Estimated by a model fitted to DFT

[estimated r²SCAN+rVV10] I4/mmm WSi2(001) on P-3m1 SrMg2N2(10-11) (remark: this method failed a lab check: work of separation): separation work = 1.25 J/m²